1. zirconium diarsenide (C2/m): ML-r2SCAN elastic constant (C11) 184 GPa
2. Ta$_{3}$GeC (Cmcm): ML-r2SCAN elastic constant (C11) 349 GPa
3. Ca₁₅Be₇AgSn₈As₂₅ (#187): ML-r2SCAN elastic constant (C11) 109 GPa
4. AlBaPt$_{4}$Y$_{2}$ (P$\bar{3}$m1): ML-r2SCAN elastic constant (C11) 152 GPa
5. Zn$_{5}$LuCa$_{4}$ (P4/mmm): ML-r2SCAN elastic constant (C11) 64 GPa
6. Ag$_{11}$Zn$_{2}$Ba$_{2}$P$_{5}$ (P4/mmm): ML-r2SCAN elastic constant (C11) 125 GPa
7. TaHfSr$_{2}$O$_{6}$ (Fm$\bar{3}$m): ML-r2SCAN elastic constant (C11) 379 GPa
8. CuNi$_{9}$Si$_{2}$ (P4/mmm): ML-r2SCAN elastic constant (C11) 309 GPa
9. Sn$_{6}$ZnSc$_{6}$Mg$_{2}$ (P$\bar{6}$2m): ML-r2SCAN elastic constant (C11) 129 GPa
10. MnSr$_{4}$Cl$_{10}$ (I4/m): ML-r²SCAN+U elastic constant (C11) 57 GPa
11. MoOS (P$\bar{6}$m2): ML-r²SCAN+rVV10 elastic constant (C11) 324 GPa
12. CoSiRuZn (Pmmm): ML-r2SCAN elastic constant (C11) 343 GPa